Estimated by a model fitted to DFT

ML-estimated r2SCAN+rVV10 gives Pd(001) on B-ended VB2(0001) (aluminium diboride structure) (remark: this method has passed no lab check, and failed one on pairs that react) a W_sep of 4.3 J/m².
ML-estimated r2SCAN+rVV10 predicts that Fm-3m TiN(100) on P63/mmc Ti3SiC2(10-12) has a W_sep of 2.4 J/m².
ML-estimated r2SCAN+rVV10 gives pyrite-type PdAs2(110) deposited on cuprite Cu2O(110) (remark: this method failed a lab check: work of separation) a W_sep of 1.6 J/m².
ML-estimated r2SCAN+rVV10 predicts that cubic ScS(100) deposited on rhombohedral BaGeF6(10-10) (remark: this method failed a lab check: work of separation) has a W_sep of 0.6 J/m².
ML-estimated r2SCAN+rVV10 predicts that cubic MgAu(100) deposited on cubic LaMg2(110) has a W_sep of 2.5 J/m².
ML-estimated r2SCAN+rVV10 gives fluorite-type NiSi2(111) deposited on tetragonal TiSb2(112) a W_sep of 1.5 J/m².
ML-estimated r2SCAN+rVV10 predicts that tetragonal Cu2CdSiTe4(103) deposited on orthorhombic Rb2PtS2(011) has a W_sep of 0.5 J/m².
ML-estimated r2SCAN+rVV10 gives a Pt(001)/HfSi(111) (FeB type) stack (remark: this method has passed no lab check, and failed one on pairs that react) a W_sep of 5.1 J/m².
ML-estimated r2SCAN+rVV10 gives orthorhombic Y3Ge5(001) deposited on orthorhombic Sr3Sn2O7(100) (remark: this method failed a lab check: work of separation) a W_sep of 0.6 J/m².
ML-estimated r2SCAN+rVV10 gives P4mm PbTiO3(100) on P-4m2 AlGaAs2(100) [zincblende (110)] a W_sep of 1 J/m².
ML-estimated r2SCAN+rVV10 predicts that monoclinic Nb2Se(100) deposited on cubic ScF3(110) (remark: this method failed a lab check: work of separation) has a W_sep of 0.6 J/m².
ML-estimated r2SCAN+rVV10 predicts that cubic Mo3Ge(110) deposited on NiAs-type RhTe(10-10) has a W_sep of 3.1 J/m².
ML-estimated r2SCAN+rVV10 predicts that Immm LiC(011) on P-43m Cu3TaSe4(100) has a W_sep of 0.8 J/m².
ML-estimated r2SCAN+rVV10 gives orthorhombic Y3Ge4(001) deposited on TaN(10-10) [P-62m] a W_sep of 4 J/m².
ML-estimated r2SCAN+rVV10 gives tetragonal RbAlF4(100) deposited on hexagonal Ba4Ta2O9(0001) a W_sep of 0.6 J/m².
ML-estimated r2SCAN+rVV10 predicts that hexagonal HfB2(11-20) deposited on monoclinic SrSiO3(11-1) (remark: this method failed a lab check: work of separation) has a W_sep of 1.2 J/m².
ML-estimated r2SCAN+rVV10 predicts that hexagonal YGa2(10-11) deposited on hexagonal Nb2GaC(0001) has a W_sep of 3.6 J/m².
ML-estimated r2SCAN+rVV10 predicts that monoclinic Hf2Te(001) deposited on L12 NbRh3(100) has a W_sep of 2.7 J/m².
ML-estimated r2SCAN+rVV10 predicts that Fd-3m TiW(111) [bcc (111)] on Fm-3m CaF2(111) (remark: this method failed a lab check: work of separation) has a W_sep of 1.2 J/m².
ML-estimated r2SCAN+rVV10 gives Fd-3m ZrMo2(111) on P-3m1 Ta2C(0001) a W_sep of 6.3 J/m².
ML-estimated r2SCAN+rVV10 predicts that pyrochlore Bi2Ir2O7(111) deposited on fcc Cu(110) has a W_sep of 2 J/m².
ML-estimated r2SCAN+rVV10 predicts that orthorhombic NiGe(011) deposited on cubic NbO(100) has a W_sep of 2.9 J/m².
ML-estimated r2SCAN+rVV10 gives orthorhombic CrB(010) deposited on hexagonal CdS(10-10) (remark: this method failed a lab check: work of separation) a W_sep of 1.7 J/m².
ML-estimated r2SCAN+rVV10 predicts that P63/mmc Hf2S(10-12) on I4/mcm Hf2Si(001) has a W_sep of 3.4 J/m².